# ML estimates for possibly hypothetical materials

1. thallium gallium sulfide TlGa13S20 in #146, temperature: 300: ML-r²SCAN+rVV10 isotopically pure average lattice thermal conductivity at 300 K (r2SCAN, BTE) 0.8 W m⁻¹ K⁻¹